Surrogate-model predictions

Compound	Method	Remark	Result
PdGe(011)/Ta₂B(101)	ML-estimated r2SCAN+rVV10	-	work of separation (WoS) 3.95 J m⁻²
Li(110) on top of CoSi₂(110)	ML-estimated r2SCAN+rVV10	this method has passed no lab check, and failed one on pairs that react	interfacial cleavage energy 2.26 J m⁻²
LaPb₃(111)/Na₂S(111)	ML-estimated r2SCAN+rVV10	this method failed a lab check: work of separation	work of separation (WoS) 0.35 J m⁻²
TiC(100)/Ir₂P(100)	ML-estimated r2SCAN+rVV10	-	work of separation (WoS) 4.15 J m⁻²
BaZrN₂(001)/Pb₂ZrTiO₆(110) [perovskite (100)]	ML-estimated r2SCAN+rVV10	-	work of separation (WoS) 2.86 J m⁻²
YNbO₄(010)/BiInO₃(110)	ML-estimated r2SCAN+rVV10	-	work of separation (WoS) 0.62 J m⁻²
TiAlN₂(001) [rock salt (100)]/Ar(110)	ML-estimated r2SCAN+rVV10	this method failed a lab check: work of separation	work of separation (WoS) 0.24 J m⁻²
hexagonal Si₃N₄(0001)/Bi₂O₂S(011)	ML-estimated r2SCAN+rVV10	-	work of separation (WoS) 1.59 J m⁻²
InP(111)A/Sb₂Te₃(0001)	ML-estimated r2SCAN+rVV10	-	work of separation (WoS) 0.48 J m⁻²
W₅Si₃(100)/YGa₂(11-20)	ML-estimated r2SCAN+rVV10	-	work of separation (WoS) 2.45 J m⁻²
ThOTe(001)/monoclinic Al₂O₃(100)	ML-estimated r2SCAN+rVV10	-	work of separation (WoS) 0.33 J m⁻²
Ce(001) on top of corundum-type Ga₂O₃(11−20)	ML-estimated r2SCAN+rVV10	this method failed a lab check: a work of adhesion's change between two substrates	interfacial cleavage energy 3.04 J m⁻²